Estimates from a network trained on simulations for possibly hypothetical materials (not calculations):

With an ML model of a dielectric-dependent hybrid + SOC, we obtain for the SrxPb1−xTiO3 (x = 0.5)/AgTaxSb1−xO3 (x = 0.5) heterojunction, coherently strained to (001)-oriented KNbO3 (remark: this method failed a lab check) a conduction band discontinuity ΔE_c (positive if higher in AgTa0.5Sb0.5O3) of 0.34 eV.

With an ML model of a dielectric-dependent hybrid + SOC, we obtain for LaScO3/PbTiO3 on PbSnO3(001) (remark: this method failed a lab check) a conduction band discontinuity ΔE_c (positive if higher in PbTiO3) of -2.74 eV.